# Approximate values from a learned model for materials that may not exist

[ML-r2SCAN] YZrCo2Ga (space group #44): estimated energy gap = 0.00 eV
[ML-r2SCAN] PtIrO4 (space group #10): estimated energy gap = 0.00 eV
[ML-r2SCAN+rVV10 with HSE06 band edges] Cu(110) [Fm-3m] contact on SiO2(100) [I-42d] (remark: this method failed a lab check): Schottky barrier height for electrons = 3.40 eV
[ML-r2SCAN] Cs3La2Cd4As3Se4 (space group #164): shear modulus of elasticity = 20.6 GPa
[ML-r2SCAN+rVV10] K5AuS2Os2 (space group #55), at 300 kelvin: kL (no isotope scattering) = 1.08 W/mK
[ML-r2SCAN+rVV10] amorphous Ge23Se41S36 (remark: a learned potential made the glass): mass density = 3.39 g/cm^3
[ML-r2SCAN+rVV10] Rb7Li5Cd3Mn2Fe2S14 (space group #5): E_f = -1.23 eV/atom
[ML-r2SCAN with HSE06 band edges] monoclinic barium magnesium disilicate, K at the Ba position, at the defect's most favorable μ limit (remark: further charges may be stable): formation energy ΔEf with the Fermi level at the center of the bandgap = -0.22 eV
[ML-HSE06] C6H5BKN3 (space group #2): high-frequency dielectric constant ε∞ = 2.50
[an ML model of an optimally tuned hybrid] TlGeF3 (space group #1): estimated energy gap = 5.66 eV
[ML-r2SCAN] CuBa2MnS4 (space group #121): plasma frequency = 1.37 eV
[ML-r2SCAN] TiIr2 (space group #71), (110) slab: surface energy γ = 2.39 J m-2
[ML-r2SCAN] Y2MgHfO6 (space group #146): average electron effective mass = 0.98 m_0
[ML-r2SCAN+U] nickel metavanadate (space group #14): hole effective mass mp* = 4.1 m_0
[ML-r2SCAN] SrSn2Bi2 (space group R-3m), (01-18) surface: work function Φ = 3.68 eV
[ML-r2SCAN+rVV10] Al(111) deposited on Y2Si2O7(110) (remark: this method failed a lab check): interface separation energy = 0.84 J m-2
[ML-r2SCAN] melt-quenched amorphous Si0.61La0.37Zr0.02OxNy (N/(N+O) = 0.19) (remark: a learned potential made the glass): static dielectric constant = 13.1
[ML-HSE06] Si35Ge37 (space group #156): estimated energy gap = 0.86 eV
[ML-r2SCAN] amorphous Ti57Hf43 oxide (remark: a learned potential made the glass): static dielectric constant = 24.7
[ML-r2SCAN+U] Mn3SiO8 (space group #3): average electron effective mass = 1.80 m_0
[ML-r2SCAN] WFe2B (space group #129): plasma frequency = 3.35 eV
[ML-r2SCAN with hybrid band edges] amorphous LaPO4 on GaSb (remark: a learned potential made the glass; this method failed a lab check): conduction band offset Ec(LaPO4) − Ec(GaSb) = 3.48 eV
[ML-r2SCAN] HfZrMnCo (space group #99): electron-phonon resistivity at 300 K = 16.8 micro-ohm cm
[ML-r2SCAN+rVV10] SrIn2O(BO3)2 (space group #167): E_f = -2.43 eV/atom
[ML-r2SCAN+rVV10] C34H31NO2 (space group P1): E_f = -0.05 eV/atom
[ML-r2SCAN+rVV10 with HSE06 band edges] LaFeO3(100) [Pnma]/InBr(110) [Cmcm] stack: valence band offset Ev(LaFeO3) − Ev(InBr) = -2.17 eV
[ML-r2SCAN] Fe4W2O9 (space group C2), (302) surface, from the bulk band edges: IP = 4.80 eV
[ML-r2SCAN] LiInCuMo2 (space group R-3m), (10-17) surface: work function Φ = 3.81 eV
[an ML model of the study of adsorption in HSE06+D4 (starting from r2SCAN's structures)] Mg3Mn9O16 (space group #115), (001) slab: O adsorption energy (HSE06+D4) = 2.73 eV
[ML-r2SCAN] CsWO2F3 (space group #74): bulk modulus = 25.2 GPa
[ML-r2SCAN+U] NbZnPO5 (space group I41/a): shear modulus of elasticity = 59 GPa
[ML-r2SCAN+rVV10] Sc2S3-type lutetium(III) selenide, (011) slab: IP = 5.70 eV